This document contains no calculations or measurements, only machine-learned estimates of what each named method would give. Some random noise has been added.

In the case of the CuPd(110)-on-rock salt-structured vanadium nitride (001) interface carrying a sheet density of 9.3e14 carbon atoms per cm² (remark: not checked against measurements), the relaxed separation work from ML-DFT-r2SCAN is 1.12 J/m^2.
For the copper(111)/BaO-terminated cubic perovskite-structured barium zirconate (001) interface with 5.7e14 sulfur atoms per square centimetre (remark: not checked against measurements), the work of separation (relaxed, with the impurity staying on whichever surface gives the lower energy) expected from ML-DFT-r2SCAN is about 0.5 J/m^2.
The predicted relaxed adhesion energy (work per area to split the interface, minimized over which surface keeps the impurity) for TiSi-terminated Mn5Si3-structured pentatitanium trisilicide (0001) covered first with magnesium at an areal density of 9.8 nm^-2 and then with titanium nitride (001) (remark: this method has passed no lab check, and failed one on pairs that react), using ML-r²SCAN+rVV10, is 1.8 J/m^2.
The entry for an interface holding 1.0e15 carbon atoms per square centimetre between osmium(0001) and B-terminated aluminium diboride-structured niobium diboride (0001) (remark: this method has passed no lab check, and failed one on pairs that react) records the ML-r²SCAN+rVV10 interfacial work of separation (both surfaces relaxed, impurity retained by the one that binds it more strongly) as 3.49 J/m^2.
The relaxed adhesion energy (work per area to split the interface, minimized over which surface keeps the impurity) for the silver(111)/rutile-structured iridium oxide (100) boundary decorated with 11.3 atoms/nm² of nitrogen (remark: this method has passed no lab check, and failed one on pairs that react), according to ML-r²SCAN+rVV10, is 0.4 J/m^2.
The ML-DFT-r2SCAN data give the relaxed work of separation (cost per unit area of detaching the film, with the impurity on the more favourable face) for a film of silver(111) on hafnium oxide (001) (baddeleyite type) with sulfur impurities at 1.2e15 cm⁻² at the interface (remark: not checked against measurements) as 0.11 J/m^2.
Property: work of separation (relaxed separated slabs minus the joined interface, per unit area, with the impurity on its preferred side); system: vanadium(110) in contact with K-terminated cubic perovskite-structured potassium magnesium fluoride (001) across an interface containing 8.5e14 carbon atoms per square centimetre (remark: not checked against measurements); ML-DFT-r2SCAN value: 0.40 J/m^2.
Question: For a film of silver(111) on SrO-terminated cubic perovskite-structured strontium titanate (001) with an amount of oxygen equivalent to 1 ML at the interface (remark: this method failed a lab check: a work of adhesion's change between two substrates), what is the work of separation (relaxed, with the impurity staying on whichever surface gives the lower energy) in ML-r²SCAN+rVV10? Answer: about 0.93 J/m^2.
